Surrogate-model predictions

[ML-predicted r²SCAN+rVV10] Pm-3m SmRh(111) on Fm-3m CaF2(111) (remark: this method failed a lab check: work of separation): work of separation = 0.77 J/m²
[ML-predicted r²SCAN+rVV10] Zn(0001) on NbN(110) (rock salt structure) (remark: this method has passed no lab check, and failed one on pairs that react): work of separation = 2.21 J/m²
[ML-predicted r²SCAN+rVV10] hexagonal NbSi2(0001)/L12 HfIr3(111) stack: work of separation = 5.31 J/m²
[ML-predicted r²SCAN+rVV10] Be(0001) on B-ended aluminium diboride-type AlB2(0001) (remark: this method has passed no lab check, and failed one on pairs that react): work of separation = 3.04 J/m²
[ML-predicted r²SCAN+rVV10] tetragonal SnF4(001)/cubic CuI(100) stack: work of separation = 0.35 J/m²
[ML-predicted r²SCAN+rVV10] tetragonal SnO2(101)/trirutile Bi2MgO6(101) stack: work of separation = 1.89 J/m²
[ML-predicted r²SCAN+rVV10] tetragonal WSi2(110)/antifluorite Na2O(110) stack (remark: this method failed a lab check: work of separation): work of separation = 1.53 J/m²
[ML-predicted r²SCAN+rVV10] orthorhombic LiC(112)/tetragonal BiOBr(001) stack: work of separation = 0.35 J/m²
[ML-predicted r²SCAN+rVV10] hexagonal YB2(10-11)/hexagonal Zr(10-11) stack: work of separation = 3.16 J/m²
[ML-predicted r²SCAN+rVV10] cubic LaTe(100)/hexagonal ZnO(0001)B stack (remark: this method failed a lab check: work of separation): work of separation = 2.31 J/m²
[ML-predicted r²SCAN+rVV10] Pm-3m LaMg(100) on C2/m TaSb2(001): work of separation = 2.48 J/m²
[ML-predicted r²SCAN+rVV10] Fm-3m Al(111) on P21/c Pd7Se2(001): work of separation = 3.31 J/m²
[ML-predicted r²SCAN+rVV10] orthorhombic RuB2(110)/orthorhombic Sr2Sn(001) stack (remark: this method failed a lab check: work of separation): work of separation = 1.86 J/m²
[ML-predicted r²SCAN+rVV10] rutile IrO2(100)/orthorhombic SrCaGe(100) stack (remark: this method failed a lab check: work of separation): work of separation = 2.83 J/m²
[ML-predicted r²SCAN+rVV10] Cmcm CrB(010) on Fm-3m MgSe(100) (remark: this method failed a lab check: work of separation): work of separation = 1.55 J/m²
[ML-predicted r²SCAN+rVV10] Fm-3m CaO(100) on Fm-3m Li2O(111): work of separation = 0.52 J/m²
[ML-predicted r²SCAN+rVV10] cubic ScAl3(110)/rhombohedral TlBiS2(10-14) stack (remark: this method failed a lab check: work of separation): work of separation = 1.67 J/m²
[ML-predicted r²SCAN+rVV10] cubic FeCo(110)/trigonal Sb2Te(0001) stack: work of separation = 1.7 J/m²
[ML-predicted r²SCAN+rVV10] P21/m ZrTe3(001) on P-3m1 Sc2C(0001): work of separation = 2.24 J/m²
[ML-predicted r²SCAN+rVV10] cubic Ca(111)/cubic PtAl(110) stack: work of separation = 2.77 J/m²
[ML-predicted r²SCAN+rVV10] cubic LaB6(111)/B20 PdGa(111) stack: work of separation = 1.95 J/m²
[ML-predicted r²SCAN+rVV10] Zr(0001) on MnP-type IrSi(011) (remark: this method has passed no lab check, and failed one on pairs that react): work of separation = 4.42 J/m²
[ML-predicted r²SCAN+rVV10] tetragonal Ir3Si(101)/hexagonal Ru7B3(11-20) stack: work of separation = 4.89 J/m²
[ML-predicted r²SCAN+rVV10] CsCl-type TmTl(110)/rhombohedral RbLaS2(10-14) stack (remark: this method failed a lab check: work of separation): work of separation = 0.85 J/m²